Machine-learning estimates, not calculations

[ML-estimated r2SCAN+rVV10] TiAl(110) [P4/mmm] grown on Pt₂B(0001) [P6₃/mmc]: interfacial work of separation = 4.31 J/m^2
[ML-estimated r2SCAN+rVV10] Mo₃Te₄(01-12) [R-3] grown on V₂C(110) [Pbcn]: interfacial work of separation = 3.02 J/m^2
[ML-estimated r2SCAN+rVV10] GaAs(110) [F-43m] grown on Ca₃GeO(121) [Imma]: interfacial work of separation = 1.13 J/m^2
[ML-estimated r2SCAN+rVV10] ScRh₃(110) [Pm-3m] grown on NaHoS₂(10-14) [R-3m] (remark: this method failed a lab check: work of separation): interfacial work of separation = 1.77 J/m^2
[ML-estimated r2SCAN+rVV10] RuGa₂(010) [Fddd] grown on CaMg₂Bi₂(10-11) [P-3m1]: interfacial work of separation = 1.36 J/m^2
[ML-estimated r2SCAN+rVV10] Pn-3m Ag2O(100) on P213 RuSi(100): interfacial work of separation = 3.31 J/m^2
[ML-estimated r2SCAN+rVV10] F-43m CdS(110) on Cmc21 Bi2GeO5(100): interfacial work of separation = 0.63 J/m^2
[ML-estimated r2SCAN+rVV10] Bi(0001) on AlF₃(01−12) (rhombohedral trifluoride structure) (remark: this method failed a lab check: a work of adhesion's change between two substrates): interfacial work of separation = 0.18 J/m^2